These calculated values have been blurred a little, so none is exact

At the approximate HSE06 hybrid DFT level, the Sc–H complex (Sc_Hf–H_i) in hafnia (Pca21) shows a (0/2−) level relative to the valence band maximum of 4.28 eV.
According to approximate HSE06 hybrid DFT, the Sc–Sc complex (ScSi–ScSi) in 4H-silicon carbide has a (0/−) level relative to the valence band maximum of 0.97 eV.
At the approximate HSE06 hybrid DFT level, the F–Hf complex (FO–HfAl) in sapphire (aluminum oxide) shows a (0/−) level relative to the valence band maximum of 6.49 eV.